Approximate values: calculated results with some random noise added.

For the segregation energy from the bulk of substitutional P on Si site 1 of plane 1, with 4 Si nearest neighbors, in sample 3 of an amorphous Ti$_{0.33}$Si$_{0.67}$ contact to Si, approximate HSE06 (VASP, unrelaxed, k points: 2) yields about -0.72 eV.
What does approximate r2SCAN+rVV10 with HSE06 band edges give for the electron barrier from the lower sheet into the upper of monolayer PtSe$_{2}$ stacked on monolayer SnSe$_{2}$? 0.88 eV.
In the approximate r2SCAN with HSE06 band edges description of the Cr$_{3}$Ga/6H-SiC(000$\bar{1}$) contact (remark: this method failed its lab check), the electron barrier is 1.60 eV.
In the approximate HSE06 + SOC description of Zn0.5625Cd0.4375S/MgS on GaAs(001), the electron barrier from the first layer into the second is about 1.01 eV.
The approximate r2SCAN energy relative to the main interface site (in place of Si, in the first atomic layer of Si) for a substitutional Ga impurity (Ge or Si site) at the Si$_{0.5}$Ge$_{0.5}$-on-Si(001) interface (impurity sheet density 1.69×10¹⁴ cm⁻²) (remark: the alloy is an ordered stand-in) is about 0.09 eV.
The approximate r2SCAN functional places the transition level above valence band (-1/-2) for C on O's site next to Ta on Hf's site in monoclinic HfO2 (P21/c) at about 4.8 eV.
Checked the approximate HSE06 metastable transition level above valence band (0/-1) for a Ga–Ti defect pair (Ga$_{Mg}$–Ti$_{Mg}$) in MgO (#225) and got about 6.15 eV.
Going by approximate HSE06, the metastable transition level above valence band (+3/+2) for a N–Nb defect pair (N$_{O}$–Nb$_{Zr}$) in baddeleyite (ZrO$_{2}$) should be about 1.7 eV.
Approximate HSE06 predicts the transition level below conduction band (+1/-1) for a Mg–Nb defect pair (Mg$_{Ti}$–Nb$_{Ti}$) in anatase (TiO$_{2}$) (remark: the host may rearrange around Mg_Ti–Nb_Ti(+1)) to be about 2.32 eV.
For the migration barrier (in all three dimensions) of Cu$_{i}$ diffusion in ZnS (#216, zinc-blende, charge state +1), approximate HSE06 yields 0.77 eV.
Approximate HSE06 predicts the binding energy (positive if they attract) (between neutral defects) for a Mg–Na defect pair (Mg$_{Zn}$–Na$_{Zn}$) in wurtzite ZnO (remark: a level of Mg_Zn–Na_Zn(0) may be missing; a level of Na_Zn may be missing) to be -0.1 eV.
For the HfO$_{2}$(110) (Pca2$_{1}$)/cubic Cs$_{2}$ZrCl$_{6}$(110) interface, the approximate r2SCAN+rVV10 with HSE06 band edges conduction offset (film less substrate) is 1.51 eV.
